compound & space group & functional & ħω_p [eV] \\
\hline
CoFe₂Si & P4₂/mnm & ML-r2SCAN meta-GGA & 4.8 \\
Au₃PdSr₂Sb₄ & P4̄m2 & ML-r²SCAN+rVV10 & 3.9 \\
In8Bi4Sb2As & P-6m2 & ML-r²SCAN+rVV10 & 3.8 \\
PtNi₃Ga₂Al₁₆ & Immm & ML-r2SCAN meta-GGA & 4.5 \\
Pd₂CoAs₆ & Pbca & ML-r2SCAN meta-GGA & 2.7 \\
Na3Cd11 & Immm & ML-r²SCAN+rVV10 & 5.3 \\
YHf7O16 & Fm-3m & ML-r2SCAN meta-GGA & 1.4 \\
Ta3Fe & P4/mmm & ML-r2SCAN meta-GGA & 5.1 \\